Surrogate-model predictions

When a nearest-neighbor Li<sub>Mg</sub>–S<sub>O</sub> pair in MgO (magnesia) is calculated with ML-DFT-HSE06, the E<sub>bind</sub> (Fermi energy at the conduction band edge, positive = bound) is 0.37 eV. We ran ML-DFT-HSE06 on a nearest-neighbor Sn<sub>Al</sub>–Sn<sub>Al</sub> pair in α-aluminium oxide and found that its E<sub>bind</sub> (neutral defects, positive = bound) is 1.2 eV. We ran ML-estimated DFT-r2SCAN on vacancy-assisted diffusion of substitutional tungsten on silicon sites in 4H-silicon carbide (q = +2) and found that its migration barrier is 5.35 eV. We ran estimated DFT-HSE06 on a nearest-neighbor In<sub>Si</sub>–Li<sub>Si</sub> pair in Si (silicon) and found that its E<sub>bind</sub> (In<sub>Si</sub><sup>-1</sup> + Li<sub>Si</sub><sup>0</sup> -> (In<sub>Si</sub>-Li<sub>Si</sub>)<sup>-1</sup>, positive = bound) is 1.22 eV. We ran ML-estimated DFT-HSE06 on a nearest-neighbor Ta<sub>Hf</sub>–Ti<sub>Hf</sub> pair in monoclinic hafnium dioxide (space group P2<sub>1</sub>/c) and found that its E<sub>bind</sub> (Fermi energy at mid-gap, positive = bound) is 0.08 eV. We ran ML-predicted DFT-HSE06 on Si on O's site next to interstitial C in β-Ga2O3 (space group C2/m) (remark: shallow levels aren't counted) and found that its charge-state transition level (+2/+1) referenced to the VBM is 2.49 eV. When a nearest-neighbor K<sub>i</sub>–K<sub>i</sub> pair in alpha-quartz silicon dioxide (space group P3<sub>2</sub>21) is calculated with ML-estimated DFT-HSE06 (remark: shallow levels aren't counted), the charge-state transition level (+2/0) referenced to the VBM is 5.05 eV. We ran ML-predicted DFT-HSE06 on a nearest-neighbor C<sub>Ti</sub>–Ta<sub>Ti</sub> pair in rutile titania (space group P4<sub>2</sub>/mnm) (remark: shallow levels aren't counted) and found that its charge-state transition level (-1/-2) referenced to the VBM is 3.23 eV. We ran surrogate DFT-HSE06 on Sr on La's site next to interstitial Co in hexagonal La2O3 (space group P-3m1) and found that its E<sub>bind</sub> (Sr<sub>La</sub><sup>-1</sup> + Co<sub>i</sub><sup>0</sup> -> (Sr<sub>La</sub>-Co<sub>i</sub>)<sup>-1</sup>, positive = bound) is 0.21 eV. We ran surrogate DFT-HSE06 on Mn on Zr's site next to W on Zr's site in monoclinic ZrO2 (space group P21/c) and found that its E<sub>bind</sub> (Fermi energy at mid-gap, positive = bound) is 0.92 eV. We ran ML-estimated DFT-HSE06 on Be on Ga's site next to interstitial Cl in zinc-blende GaAs (space group F-43m) (remark: shallow levels aren't counted) and found that its charge-state transition level (0/-1) referenced to the VBM is 1.09 eV. We ran estimated DFT-HSE06 on Sn on Si's site next to interstitial Cr in β-Si3N4 (space group P63/m) and found that its E<sub>bind</sub> (Sn<sub>Si</sub><sup>0</sup> + Cr<sub>i</sub><sup>0</sup> -> (Sn<sub>Si</sub>-Cr<sub>i</sub>)<sup>0</sup>, positive = bound) is 0.85 eV. We ran ML-predicted DFT-r2SCAN on La<sub>i</sub> diffusion in zincblende zinc(II) sulfide (q = +3) and found that its migration barrier is 1.29 eV. We ran surrogate DFT-HSE06 on a nearest-neighbor Ge<sub>Zn</sub>–Hf<sub>Zn</sub> pair in ZnO (zinc(II) oxide) (remark: shallow levels aren't counted) and found that its charge-state transition level (+2/+1) referenced to the VBM is 2.35 eV. We ran ML-DFT-HSE06 on a nearest-neighbor C<sub>In</sub>–W<sub>In</sub> pair in InP (indium(III) phosphide) and found that its E<sub>bind</sub> (C<sub>In</sub><sup>+1</sup> + W<sub>In</sub><sup>0</sup> + e⁻ -> (C<sub>In</sub>-W<sub>In</sub>)<sup>0</sup>, positive = bound) is 0.81 eV. We ran ML-estimated DFT-HSE06 on a nearest-neighbor B<sub>Hf</sub>–Ga<sub>Hf</sub> pair in ordered Hf<sub>0.5</sub>Zr<sub>0.5</sub>O<sub>2</sub> (space group Pc) (atomically ordered alloy) (remark: shallow levels aren't counted) and found that its charge-state transition level (-2/-4) referenced to the VBM is 5.25 eV.